intermetallic ZrNi$_{4}$Au$_{4}$ (I4/mmm); ML-r2SCAN; bulk modulus B 173 GPa
O$_{12}$TeWZn$_{6}$ (P$\bar{4}$m2); ML-r2SCAN; conduction-band Fröhlich electron–phonon coupling constant 1.98